{"formula": "Hf3Lu/amorphous SiO2 interface", "xc": "ML-DFT-r2SCAN", "remark": "a learned potential made the glass; this method failed a lab check", "effective work function (EWF) [eV]": 3.48}
{"formula": "crystalline V/amorphous HfSiO4 interface, with 2 interfacial O atoms per nm²", "xc": "ML-DFT-r2SCAN", "remark": "a learned potential made the glass; this method failed a lab check", "effective work function (EWF) [eV]": 4.02}
{"formula": "crystalline Ti3HfC4 on amorphous ZrO2", "xc": "ML-DFT-r2SCAN", "remark": "a learned potential made the glass; this method failed a lab check", "effective work function (EWF) [eV]": 4.65}
{"formula": "crystalline Re3Nb on amorphous Al2O3 with 4.5 O/nm² between them", "xc": "ML-DFT-r2SCAN", "remark": "a learned potential made the glass; this method failed a lab check", "effective work function (EWF) [eV]": 4.65}